Si/a-ErO1.09N0.27 interface by ML-r2SCAN with hybrid band edges (remark: a learned potential made the glass; this method failed a lab check; 4f levels left out) -> electron barrier height 1.25 eV
tetragonal CdSnAs2 (100)/hexagonal SrCuAs (10-10) heterojunction by ML-r2SCAN+rVV10 with HSE06 band edges -> valence band discontinuity ΔEv (positive if higher in the film) -0.67 eV
Ti2GaAl5 in Pbam by ML-r²SCAN -> predicted energy gap 0.00 eV
Zn0.3125Cd0.6875Se/CdTe on ZnTe(001) by ML-HSE06 with spin–orbit coupling (remark: this method failed a lab check) -> valence band discontinuity ΔEv (positive if higher in the first layer) -0.93 eV
BaFeF5 in P21/c by ML-r2SCAN+U and HSE06 -> electronic contribution to the dielectric constant 2.42
Cd2CaP2 in P-3m1, trigonal by ML-r²SCAN -> electronic contribution to the dielectric constant 9.9
B2O3 (01−11) (trigonal boria type) with a Zn (0001) overlayer by ML-r2SCAN+rVV10 (remark: this method failed a lab check) -> reversible work per unit area to separate the interface into two free surfaces 0.26 J m⁻²
YLiTe2 in P-421m, at 300 K by ML-r2SCAN+rVV10 -> lattice thermal conductivity κ_pure of isotopically pure material 2.52 W/(m K)
Zn2TeCl3 in P21/c, monoclinic by ML-r2SCAN+rVV10 -> effective mass of electrons 1.64 m₀
Sb2Mo in Fmmm, (001) surface by ML-RPBE -> RPBE adsorption energy of H -0.03 eV
FeLi2F4 in Cc, monoclinic by ML-r2SCAN+U and HSE06 -> static dielectric constant ε0 7.3
NbGaBa2O6 in Fm-3m, cubic, evaluated at temperature T = 300 K by ML-r²SCAN -> lattice thermal conductivity κ_pure of isotopically pure material 7.4 W/(m K)
SrZnTe3S7O25 in P63mc by ML-r²SCAN -> direction-averaged phonon thermal conductivity of the isotopically pure crystal at room temperature from the Boltzmann transport equation with r2SCAN 0.81 W/(m K)
Bi4Sn9In4Sr3 in P63/mmc, hexagonal by ML-r2SCAN+rVV10 -> plasma frequency 2.22 eV
RuMgLaBaO6 in I-4, tetragonal by ML-r2SCAN+rVV10 (remark: without LO-TO splitting) -> maximum zone-center phonon frequency (no LO-TO splitting) 734 cm⁻¹
MoGaLuO6 in P2, monoclinic, Mo-on-Lu antisite defect, growth conditions most conducive to defect formation by ML-r2SCAN with HSE06 band edges (remark: further charges may be stable) -> ΔHf (EF = E_VBM + Eg/2) -1.62 eV